Estimates from a network trained on simulations for known or invented materials.

[ML-r2SCAN+D3] As21Ge57Se22 glass (remark: a learned potential made the glass): energy of formation = -0.02 eV per atom
[ML-r2SCANh] SrCa2N2 [No. 60]: ΔH_f = -0.82 eV per atom